Estimates for ideal, clean interfaces

Task: estimate the ML-predicted r²SCAN+rVV10 result for C (110) [Fd-3m] covered by IrO2 (100) [P4_2/mnm] (remark: this method failed a lab check: work of separation).
Answer: ideal work of separation 3.99 J/m2

Task: estimate the ML-predicted r²SCAN+rVV10 result for P-3m1 MgI2(01-11) on R-3 CaSnO3(01-12).
Answer: ideal work of separation 0.81 J/m2

Q: What does ML-predicted r²SCAN+rVV10 give for I4/mcm V5Si3(100) on Fm-3m CaTe(100) (remark: this method failed a lab check: work of separation)?
A: The ideal work of separation is 1.55 J/m2.

Task: estimate the ML-predicted r²SCAN+rVV10 result for YF3 (111) [Pnma] covered by LuMg (110) [Pm-3m] (remark: this method failed a lab check: work of separation).
Answer: ideal work of separation 1.25 J/m2

Task: estimate the ML-predicted r²SCAN+rVV10 result for NiSi2 (110) [Fm-3m] covered by Pb (100) [Fm-3m].
Answer: ideal work of separation 1.13 J/m2

Task: estimate the ML-predicted r²SCAN+rVV10 result for Al2O3 (100) [C2/m] covered by KTaO3 (110) [Pm-3m].
Answer: ideal work of separation 0.9 J/m2

Task: estimate the ML-predicted r²SCAN+rVV10 result for PbTiO3 (100) [P4mm] covered by TiGe2 (111) [Fddd] (remark: this method failed a lab check: work of separation).
Answer: ideal work of separation 0.69 J/m2

Q: What does ML-predicted r²SCAN+rVV10 give for LaMg2 (100) [Fd-3m] covered by Ti3O (0001) [P-31c]?
A: The ideal work of separation is 2.66 J/m2.

Q: What does ML-predicted r²SCAN+rVV10 give for Ag2MoO4 (110) [Fd-3m] covered by LiB3O5 (100) [Pna2_1]?
A: The ideal work of separation is 0.8 J/m2.

Task: estimate the ML-predicted r²SCAN+rVV10 result for Cu2HgSiS4 (010) [Pmn2_1] covered by InS (010) [Pnnm].
Answer: ideal work of separation 0.38 J/m2

Q: What does ML-predicted r²SCAN+rVV10 give for CuAlSe2 (101) [I-42d] covered by Ca2SnO4 (111) [Pbam]?
A: The ideal work of separation is 1.39 J/m2.

Q: What does ML-predicted r²SCAN+rVV10 give for Be (10-10) [P6_3/mmc] covered by Pd (100) [Fm-3m]?
A: The ideal work of separation is 4.74 J/m2.

Task: estimate the ML-predicted r²SCAN+rVV10 result for TiSi (001) [Pnma] covered by Na (110) [Im-3m].
Answer: ideal work of separation 1.17 J/m2

Task: estimate the ML-predicted r²SCAN+rVV10 result for Fm-3m Pd(110) on R-3 Pd20Te7(11-20).
Answer: ideal work of separation 2.87 J/m2

Q: What does ML-predicted r²SCAN+rVV10 give for NaCl (100) [Fm-3m] covered by Zn3P2 (001) [P4_2/nmc]?
A: The ideal work of separation is 0.46 J/m2.

Q: What does ML-predicted r²SCAN+rVV10 give for YbIn (110) [Pm-3m] covered by Cu2SnTe3 (010) [Imm2]?
A: The ideal work of separation is 1.29 J/m2.

Q: What does ML-predicted r²SCAN+rVV10 give for P63/mmc Na3P(10-10) on R-3m Sr3V2O8(0001)?
A: The ideal work of separation is 0.71 J/m2.

Q: What does ML-predicted r²SCAN+rVV10 give for Ba3As2O8 (01-15) [R-3m] covered by CuInSe2 (103) [I-42d]?
A: The ideal work of separation is 0.98 J/m2.

Q: What does ML-predicted r²SCAN+rVV10 give for AgCd2GaS4 (110) [Pmn2_1] covered by Ga2O3 (100) [C2/m]?
A: The ideal work of separation is 0.42 J/m2.

Q: What does ML-predicted r²SCAN+rVV10 give for Mg2Ge (111) [Fm-3m] covered by KErS2 (0001) [R-3m]?
A: The ideal work of separation is 0.29 J/m2.

Task: estimate the ML-predicted r²SCAN+rVV10 result for Bi (0001) deposited on BeAl2O4 (100) (olivine type) (remark: this method failed a lab check: a work of adhesion's change between two substrates).
Answer: ideal work of separation 0.56 J/m2

Task: estimate the ML-predicted r²SCAN+rVV10 result for WO3 (001) [P4/nmm] covered by TaTe2 (20-1) [C2/m] (remark: this method failed a lab check: work of separation).
Answer: ideal work of separation 0.24 J/m2

Task: estimate the ML-predicted r²SCAN+rVV10 result for Fm-3m VH2(110) on I4/mmm Rb2HgO2(001) (remark: this method failed a lab check: work of separation).
Answer: ideal work of separation 0.26 J/m2

Q: What does ML-predicted r²SCAN+rVV10 give for NaTlO2 (10-14) [R-3m] covered by Ca4Bi2O (001) [I4/mmm]?
A: The ideal work of separation is 1.07 J/m2.

Task: estimate the ML-predicted r²SCAN+rVV10 result for Pm-3n Nb3Sn(110) on Im-3m Nb(110).
Answer: ideal work of separation 4.32 J/m2

Task: estimate the ML-predicted r²SCAN+rVV10 result for Fm-3m Ir(100) on I4/mmm Bi2O2Te(112) (remark: this method failed a lab check: work of separation).
Answer: ideal work of separation 2.47 J/m2

Task: estimate the ML-predicted r²SCAN+rVV10 result for K2O (111) [Fm-3m] covered by MoTe2 (0001) [P6_3/mmc].
Answer: ideal work of separation 0.23 J/m2

Q: What does ML-predicted r²SCAN+rVV10 give for P42/mnm CrO2(100) on Fm-3m NaBr(100) (remark: this method failed a lab check: work of separation)?
A: The ideal work of separation is 0.41 J/m2.

Q: What does ML-predicted r²SCAN+rVV10 give for Ni3Sn4 (001) [C2/m] covered by V3Si (110) [Pm-3n]?
A: The ideal work of separation is 3.5 J/m2.

Task: estimate the ML-predicted r²SCAN+rVV10 result for CaO (100) [Fm-3m] covered by HfTe2 (0001) [P-3m1] (remark: this method failed a lab check: work of separation).
Answer: ideal work of separation 0.39 J/m2

Q: What does ML-predicted r²SCAN+rVV10 give for ZrGe2 (001) [Cmcm] covered by ScSi (001) [Cmcm]?
A: The ideal work of separation is 2.04 J/m2.

Task: estimate the ML-predicted r²SCAN+rVV10 result for Ti5Al2C3 (0001) [R-3m] covered by NbGa3 (001) [I4/mmm].
Answer: ideal work of separation 4.3 J/m2